Q: What does ML-r2SCAN+rVV10 give for single-layer Sb₂Te₃/Sb (01-12)?
A: The work of separation without relaxation is 0.37 J m-2.

Q: What does ML-r2SCAN+rVV10 give for monolayer MoSi2N4 on Bi(0001)?
A: The work of separation without relaxation is 0.24 J m-2.